At the ML-r2SCAN level, the (116) Ag2Cu3 surface [I4/mmm, No. 139] shows a surface energy of 1.3 J/m2. At the ML-r2SCAN level, the (121) In3Ru2 surface [P4/m, No. 83] shows a work function of 4.4 eV.